Estimates for ideal, clean interfaces

Crystal & Theory & Remark & Work of separation W_sep [J/m^2] \\
\hline
dicesium trisulfide (110)/barium trisulfide (101) interface & ML-r2SCAN+rVV10 & - & 0.53 \\
BaAg5(0001)/TmAu(111) interface & ML-r2SCAN+rVV10 & - & 1.98 \\
zirconium(10-11)/zinc aluminate (110) interface & ML-r2SCAN+rVV10 & this method failed a lab check: work of separation & 2.59 \\
pentatitanium trisilicide (10-10)/Ti3InN(111) interface & ML-r2SCAN+rVV10 & - & 3.71 \\
PtCoO2(0001)/tantalum arsenide (001) interface & ML-r2SCAN+rVV10 & - & 6.95 \\
lanthanum(001) on a ditantalum silicide (112) (CuAl2 type) substrate & ML-r2SCAN+rVV10 & this method has passed no lab check, and failed one on pairs that react & 2.77 \\
Im-3m W(111) on Pm-3n V3Si(111) & ML-r2SCAN+rVV10 & - & 5.64 \\
La10Si8O3(10-10)/palladium(111) interface & ML-r2SCAN+rVV10 & - & 3.78 \\
Im-3m Na(100) on Fm-3m Au(100) & ML-r2SCAN+rVV10 & - & 1.62 \\
SrZrN2(10-14)/cadmium uranate (010) interface & ML-r2SCAN+rVV10 & - & 1.17 \\
SrTl(110)/palladium disulfide (001) interface & ML-r2SCAN+rVV10 & this method failed a lab check: work of separation & 1.01 \\
lanthanum oxyselenide (01-11)/cubic cadmium sulfide (110) interface & ML-r2SCAN+rVV10 & - & 0.77 \\